## KCsGeOS₂ (C2/m, monoclinic)
ML-r²SCAN+rVV10 results
average electron effective mass: 0.46 mₑ

## Cd₂ZnBeRbKCl₁₀ (C2/c, monoclinic)
ML-r²SCAN+rVV10 results
average electron effective mass: 0.52 mₑ

## Sn26F40O2 (P-1)
ML-r²SCAN+rVV10 results
average electron effective mass: 1.35 mₑ

## TcCd₂Na₃O₆ (P6₃, hexagonal)
ML-r²SCAN results
average electron effective mass: 5.0 mₑ